Estimates from a network trained on simulations for possibly hypothetical materials (not calculations).

compound  symmetry  system  method  remark  result
tetragonal tungsten bronze Nb$_{4}$TiBa$_{3}$O$_{15}$  -  -  ML-r²SCAN  -  mean electron effective mass 1.20 m_e
Ir$_{8}$Rh$_{2}$Fe  C2/m, #12  -  ML-r²SCAN  without LO-TO splitting  highest zone-center phonon frequency 244 cm-1
trigonal CaIr$_{2}$P$_{2}$(0001) on a fcc copper(100) substrate, fit 4  -  -  ML-r2SCAN+rVV10  this method failed a lab check  work of separation 2.67 J/m²
Zr$_{2}$Hf$_{2}$O  C2/m, #12  -  ML-r²SCAN  -  plasma frequency 3.16 eV
LaAl$_{x}$Sc$_{1-x}$O$_{3}$ (x = 0.75)/Ba$_{x}$Sr$_{1-x}$TiO$_{3}$ (x = 0.5) on a (001) BiAlO$_{3}$ substrate  -  -  an ML model of a dielectric-dependent hybrid + spin-orbit coupling  this method failed a lab check  electron barrier from the first layer into the second -2.37 eV
Ru(0001) on Y2Si2O7(110) (thortveitite structure)  -  -  ML-r2SCAN+rVV10 with HSE06 band edges  -  electron barrier 2.51 eV
potassium(110)/lithium tantalate (10$\bar{1}$0)  -  -  ML-r2SCAN+rVV10  this method failed a lab check  work of separation 0.63 J/m²
Cr$_{4}$Ge$_{3}$  Cmcm, #63  -  ML-r²SCAN  -  formation energy 0.01 eV/atom
NiAlCrO4  P63mc  interstitial O  ML-HSE06  further charges may be stable  transition level above valence band (0/-1) 2.56 eV
chromium(110)/yttrium orthovanadate (110)  -  -  ML-r2SCAN+rVV10 with HSE06 band edges  -  electron barrier 0.36 eV
sodium(110)/bismuth oxide (010)  -  -  ML-r2SCAN+rVV10  this method failed a lab check  work of separation 0.71 J/m²
Os$_{3}$B$_{5}$  P2$_{1}$/m, #11  -  ML-r²SCAN  -  shear modulus 200 GPa